Estimates, from a fitted model

Each compound, then its ML-estimated volume per atom [Å³ per atom]
KMg3As3O11 = 12.80
KScMn2F8 = 14.18
Cu2H2PtC4N4O = 14.84
Sm7O12 = 14.96
Tl4HgCl6 [P4/mnc] = 29.3
RbH5P2O6 = 12.49
NPd = 11.48
MgSn = 24.3
PtPb2 [I4/mcm] = 23.4
Li6Ca3Nb2O11 = 10.68
Mn3Ge2Ag4S9 = 21.8
AsH4C3N2F6 = 11.37
Cs3PdB2 = 37.7
CsMgF4 = 16.45
InO6SbCa2 [P21/c] = 12.43
Tb4SbGaSe9 [Aea2] = 24.6
Zn3Re6Cr4P12As2 = 14.63
YNb6Ge6 = 17.42
H10I2OS3Sb2W = 17.83
Zn3Al4O6F6 = 10.10
Gd3F2S2NbO4 = 15.11
P2Na3CuSe12 = 26.4
Ga6H2BGeCl2 = 18.66
SrLaO3 = 16.67